Output of a DFT surrogate for real and hypothetical materials (not calculations)

* Tl4Sn(0001) (space group R-3m, #166): ML-DFT-r2SCAN work function φ 3.61 eV
* RbTaB2O6(010) (space group Pmm2, #25), from the bulk band edges: ML-DFT-r2SCAN ionisation energy 6.33 eV